Estimates for ideal, clean interfaces

- I-4 Cu2ZnSnSe4(001) on Pnma SrSnO3(101): ML-estimated r2SCAN+rVV10 separation work 1.6 J m⁻²
- Pm-3m ScPt(111) on Pm-3n W(111): ML-estimated r2SCAN+rVV10 separation work 4.1 J m⁻²
- Pnma IrSi(011) on P4/mmm TiAlN2(001) [rock salt (100)]: ML-estimated r2SCAN+rVV10 separation work 2.6 J m⁻²
- PdHg(101) with a Cu(111) overlayer: ML-estimated r2SCAN+rVV10 separation work 2.6 J m⁻²
- Na₂Se(110) with a MnF₂(110) overlayer: ML-estimated r2SCAN+rVV10 separation work 0.9 J m⁻²
- Cu₂CdGeTe₄(001) with a CuPN₂(101) overlayer: ML-estimated r2SCAN+rVV10 separation work 1.5 J m⁻²
- rhombohedral Al₂O₃(011̄2) with a FeSn(0001) overlayer: ML-estimated r2SCAN+rVV10 (remark: this method failed a lab check: work of separation) separation work 1.5 J m⁻²
- Bi(0001) on B2O3(01−11) (trigonal boria structure): ML-estimated r2SCAN+rVV10 (remark: this method failed a lab check: a work of adhesion's change between two substrates) ideal work of separation (W_sep) 0.2 J m⁻²
- LaNi₂(111) with a Tm(101̄0) overlayer: ML-estimated r2SCAN+rVV10 separation work 2.5 J m⁻²
- NdPdBi(110) with a LaSb(100) overlayer: ML-estimated r2SCAN+rVV10 (remark: this method failed a lab check: work of separation) separation work 1.3 J m⁻²
- CuGaTe₂(110) with a HgI₂(001) overlayer: ML-estimated r2SCAN+rVV10 separation work 0.2 J m⁻²
- ZrTe(101̄1) with a Pd₃S(111) overlayer: ML-estimated r2SCAN+rVV10 separation work 3 J m⁻²
- V₆C₅(0001) with a Ni₂In₃(101̄0) overlayer: ML-estimated r2SCAN+rVV10 separation work 3.4 J m⁻²
- Ta₂C(011̄1) with an Al(100) overlayer: ML-estimated r2SCAN+rVV10 separation work 3.1 J m⁻²
- CuPd(110) on Ta-terminated Ta₂N(101̄1): ML-estimated r2SCAN+rVV10 (remark: this method has passed no lab check, and failed one on pairs that react) ideal work of separation (W_sep) 4.5 J m⁻²
- SrMg₂N₂(0001) with an YB₁₂(111) overlayer: ML-estimated r2SCAN+rVV10 (remark: this method failed a lab check: work of separation) separation work 1.9 J m⁻²
- NbP(101) with a TaO₂(100) overlayer: ML-estimated r2SCAN+rVV10 separation work 1.5 J m⁻²
- Cu₆Sn₅(110) with an Y₃Ge₄(001) overlayer: ML-estimated r2SCAN+rVV10 separation work 1.9 J m⁻²
- Mo(100) with a Pd₄Se(001) overlayer: ML-estimated r2SCAN+rVV10 separation work 4.8 J m⁻²
- Bi₂O₃(010) with a MgSiN₂(010) overlayer: ML-estimated r2SCAN+rVV10 separation work 0.9 J m⁻²
- NbB(010) with a Pd(100) overlayer: ML-estimated r2SCAN+rVV10 separation work 5 J m⁻²
- RbSmS₂(101̄4) with a ZrB₁₂(110) overlayer: ML-estimated r2SCAN+rVV10 (remark: this method failed a lab check: work of separation) separation work 1.3 J m⁻²
- P63/mmc YSF(10-10) on I4/m Ba2CaWO6(001): ML-estimated r2SCAN+rVV10 separation work 0.7 J m⁻²
- polar orthorhombic ZrO₂(100) with a MgTi₂O₅(110) overlayer: ML-estimated r2SCAN+rVV10 separation work 1.6 J m⁻²